Surrogate-model predictions

Calculations on the Ta(110)/TiO2(001) (anatase structure) interface with surrogate r2SCAN+rVV10 (remark: this method failed a lab check: a work of adhesion's change between two substrates) yield a work of interfacial separation per unit area of 2.7 J/m².

With surrogate r2SCAN+rVV10, we obtain for V5Si3(100) (I4/mcm)/PdSb2(100) (Pa-3) an interface separation energy of 3.02 J/m².

With surrogate r2SCAN+rVV10, we obtain for Ba3W2O9(01-12) (R-3c)/BaSnO3(110) (Pm-3m) an interface separation energy of 1.15 J/m².

With surrogate r2SCAN+rVV10, we obtain for P63/mmc Ru(10-11) on Cmcm Fe3Al2Si4(010) an interface separation energy of 4.6 J/m².

Calculations on SrSn(111) (Cmcm)/Pt2B(0001) (P6_3/mmc) with surrogate r2SCAN+rVV10 yield an interface separation energy of 2.54 J/m².

Calculations on BaPdS2(110) (Cmcm)/Sr3P2O8(0001) (R-3m) with surrogate r2SCAN+rVV10 yield an interface separation energy of 0.47 J/m².

Calculations on Fm-3m Li2Se(110) on Pna21 LiB3O5(100) with surrogate r2SCAN+rVV10 yield an interface separation energy of 0.73 J/m².

Calculations on Fm-3m GeTe(100) on P4/nmm BaHCl(001) with surrogate r2SCAN+rVV10 yield an interface separation energy of 0.42 J/m².

With surrogate r2SCAN+rVV10, we obtain for Zr2InN(0001) (P6_3/mmc)/PtCoO2(0001) (R-3m) an interface separation energy of 7.17 J/m².

Calculations on Sb2Te2Se(0001) (R-3m)/MgB4(100) (Pnma) with surrogate r2SCAN+rVV10 yield an interface separation energy of 0.47 J/m².

Calculations on the In(101)/NbO(110) (niobium monoxide type) interface with surrogate r2SCAN+rVV10 (remark: this method has passed no lab check, and failed one on pairs that react) yield a work of interfacial separation per unit area of 2.15 J/m².

With surrogate r2SCAN+rVV10, we obtain for ZrRh3(111) (Pm-3m)/Pt2B(0001) (P6_3/mmc) an interface separation energy of 4.2 J/m².

With surrogate r2SCAN+rVV10, we obtain for PtCoO2(0001) (R-3m)/Ag3PS4(010) (Pmn2_1) (remark: this method failed a lab check: work of separation) an interface separation energy of 2.64 J/m².

With surrogate r2SCAN+rVV10, we obtain for Rb2O(111) (Fm-3m)/LiCoO2(0001) (R-3m) an interface separation energy of 1.46 J/m².

Calculations on the Ga(010)/SrO(110) (rock salt type) interface with surrogate r2SCAN+rVV10 (remark: this method failed a lab check: a work of adhesion's change between two substrates) yield a work of interfacial separation per unit area of 1.48 J/m².

Calculations on ThN(100) (Fm-3m)/Ni2B(211) (I4/mcm) with surrogate r2SCAN+rVV10 yield an interface separation energy of 3.17 J/m².

With surrogate r2SCAN+rVV10, we obtain for the Sn(100)/Nb2O5(110) (B-type pentoxide type) interface (remark: this method failed a lab check: a work of adhesion's change between two substrates) a work of interfacial separation per unit area of 0.59 J/m².

With surrogate r2SCAN+rVV10, we obtain for Fd-3m Bi2Ru2O7(111) on P63mc ZnO(0001)A (remark: this method failed a lab check: work of separation) an interface separation energy of 1.85 J/m².

Calculations on Zr(0001) (P6_3/mmc)/MoO2(101) (P4_2/mnm) with surrogate r2SCAN+rVV10 yield an interface separation energy of 4.42 J/m².

Calculations on P6222 TaGe2(10-10) on P213 RuSi(110) with surrogate r2SCAN+rVV10 (remark: this method failed a lab check: work of separation) yield an interface separation energy of 3.47 J/m².

With surrogate r2SCAN+rVV10, we obtain for FePt(001) (P4/mmm)/Lu(0001) (P6_3/mmc) an interface separation energy of 4.36 J/m².

Calculations on TiB(101) (Pnma)/Bi2Ru2O7(111) (Fd-3m) with surrogate r2SCAN+rVV10 yield an interface separation energy of 5.3 J/m².

Calculations on In(001) (I4/mmm)/SiO2(100) (P4_12_12) with surrogate r2SCAN+rVV10 (remark: this method failed a lab check: work of separation) yield an interface separation energy of 1.63 J/m².

With surrogate r2SCAN+rVV10, we obtain for the Cd(0001)/HfO2(111) (baddeleyite structure) interface (remark: this method failed a lab check: a work of adhesion's change between two substrates) a work of interfacial separation per unit area of 0.48 J/m².

Calculations on PrHg(110) (Pm-3m)/Co(0001) (P6_3/mmc) with surrogate r2SCAN+rVV10 yield an interface separation energy of 3.02 J/m².

With surrogate r2SCAN+rVV10, we obtain for I41/amd LuVO4(110) on Fm-3m GeTe(100) an interface separation energy of 0.25 J/m².

Calculations on Pd(110) (Fm-3m)/Sr2NI(11-20) (R-3m) with surrogate r2SCAN+rVV10 (remark: this method failed a lab check: work of separation) yield an interface separation energy of 1.86 J/m².

With surrogate r2SCAN+rVV10, we obtain for Sb2Te(0001) (P-3m1)/Ba4Sb2O(001) (I4/mmm) (remark: this method failed a lab check: work of separation) an interface separation energy of 0.48 J/m².

With surrogate r2SCAN+rVV10, we obtain for Fm-3m Cu(110) on R-3m BaTiF6(11-20) (remark: this method failed a lab check: work of separation) an interface separation energy of 0.44 J/m².

With surrogate r2SCAN+rVV10, we obtain for Cr3Si(110) (Pm-3n)/ZrRu(100) (Pm-3m) an interface separation energy of 5.32 J/m².

With surrogate r2SCAN+rVV10, we obtain for the Ag(111)/YTaO4(010) (M′-fergusonite type) interface (remark: this method failed a lab check: a work of adhesion's change between two substrates) a work of interfacial separation per unit area of 0.58 J/m².

With surrogate r2SCAN+rVV10, we obtain for BaNb7O9(001) (P4/mmm)/RbLuSe2(0001) (R-3m) (remark: this method failed a lab check: work of separation) an interface separation energy of 0.35 J/m².